Rough figures, taken from calculations and perturbed at random.

Turning to I-42m Cu2WS4(001) on Fm-3m TbN(100) (remark: 4f levels left out), the approximate r2SCAN+rVV10 with HSE06 band edges conduction band discontinuity ΔE$_c$ (positive if higher in Cu$_2$WS$_4$) amounts to -0.35 eV.
In this work, the conduction band discontinuity ΔE$_c$ (positive if higher in WO$_3$) for P4/nmm WO3(001) on Pna21 CdP2(100) at the approximate r2SCAN+rVV10 with HSE06 band edges level is -2.53 eV.
With approximate r2SCAN+rVV10 with HSE06 band edges, the conduction band discontinuity ΔE$_c$ (positive if higher in HfO$_2$) for the HfO$_2$(111) [Fm$\bar{3}$m]/LaOS(110) [Cmce] heterojunction is about 0.21 eV.
Approximate r2SCAN+rVV10 with HSE06 band edges puts the conduction band discontinuity ΔE$_c$ (positive if higher in LaAlO$_3$) for Pm-3m LaAlO3(100) on Cm AlGa3N4(010) [wurtzite (11-20)] at about -0.51 eV.
The approximate r2SCAN+rVV10 with HSE06 band edges conduction band discontinuity ΔE$_c$ (positive if higher in MoSe$_2$) for the MoSe$_2$(0001) [P6$_3$/mmc]/Tb$_2$O$_2$Te(101) [I4/mmm] heterojunction (remark: 4f levels left out) is about -1.36 eV.
The approximate r2SCAN+rVV10 with HSE06 band edges functional places the conduction band discontinuity ΔE$_c$ (positive if higher in PbCl$_2$) for the PbCl$_2$(100) [Pnma]/InSb(100) [F$\bar{4}$3m] heterojunction at about 2.31 eV.
System: the OsAs$_2$(010) [Pnnm]/SrSb$_2$O$_6$(11$\bar{2}$0) [P$\bar{3}$1m] heterojunction; functional: approximate r2SCAN+rVV10 with HSE06 band edges; conduction band discontinuity ΔE$_c$ (positive if higher in OsAs$_2$): -0.42 eV.
